ML estimates for real and hypothetical materials (not calculations)

ML-r2SCAN run on V4BP (space group #124) finished: interband ε2 (3 eV) = 19